| compound | symmetry | system | theory | enthalpy of solution from the pure element [eV] |
|---|---|---|---|---|
| cubic Sn | Fd-3m | single silicon impurity atom | ML-r²SCAN | 0.75 |